Surrogate-model predictions for known or invented materials:

[ML-r²SCAN] LaRuScN [P4/nmm]: stiffness matrix element C33 = 201 GPa
[ML-r²SCAN] CuRu4Sn6 [I-42m]: stiffness matrix element C33 = 214 GPa
[ML-r²SCAN] WRh6Pd [P4/mmm]: stiffness matrix element C33 = 416 GPa
[ML-r2SCAN+U and HSE06] Ba3Co3(WO6)(PO4)2 [P321]: stiffness matrix element C33 = 136 GPa
[ML-r²SCAN] Pr10Zn3Ag2As15Pd20 [P1]: stiffness matrix element C33 = 165 GPa
[ML-r2SCAN+rVV10] Rb2RaBr4 [I-42d]: stiffness matrix element C33 = 36 GPa
[ML-r2SCAN+rVV10] Ba10Ga4As6Pt5 [P6_3/mmc]: stiffness matrix element C33 = 86 GPa
[ML-r2SCAN+rVV10] S8H8Cl2N4Ca [Ccce]: stiffness matrix element C33 = 33 GPa